Estimated by a model fitted to DFT

a film of PdGe(011) [Pnma] on WN(10-10) [P-6m2] was studied in estimated r2SCAN+rVV10, where its work of separation equals 1.13 J/m².

Within estimated r2SCAN+rVV10, Pn-3m SiC2N4(111) on P6322 BaAl2O4(0001) is found to have a work of separation of 1.54 J/m².